Estimates from a network trained on simulations for possibly hypothetical materials:

formula & method & remark & volumetric mass density [g/cc] \\
\hline
glassy Si$_{0.54}$B$_{0.34}$In$_{0.12}$O$_x$ & ML-r2SCAN+rVV10 & a learned potential made the glass & 2.6 \\
glassy Hf$_{0.49}$Y$_{0.25}$Ta$_{0.19}$Sr$_{0.07}$O$_x$ & ML-r2SCAN+rVV10 & a learned potential made the glass & 7.9 \\
amorphous La53Ta43Al4 oxide & ML-r2SCAN+rVV10 & a learned potential made the glass & 7.0 \\
glassy In–Ge–Sb–Te (9 at.% In, 20 at.% Ge, 18 at.% Sb and 53 at.% Te) & ML-r2SCAN+rVV10 & a learned potential made the glass & 5.8 \\